Surrogate-model predictions:

formula	symmetry	theory	smallest principal value of unscreened ħω_p [eV]
In2Ag4ZnGa2	C2/m	ML-r²SCAN	6.00